Neural-network predictions for possibly hypothetical materials

Compound, Space group, System, Method, Remark, Result
cubic titanium nitride (100)/cubic beryllium selenide (110), -, -, ML-r²SCAN+rVV10 with HSE06 band edges, this method failed a lab check, n-type Schottky barrier 0.78 eV
Zr4GeN2, Cmcm, -, ML-r2SCAN, -, K0 184 GPa
FeAs4, "C2221, No. 20", C replacing As, ML-HSE06, further charges may be stable, (0/−) charge transition level above the VBM 0.74 eV
cubic Co2MnSi (111)/cubic strontium polonide (100), -, -, ML-r²SCAN+rVV10 with HSE06 band edges, this method failed a lab check, n-type Schottky barrier 0.45 eV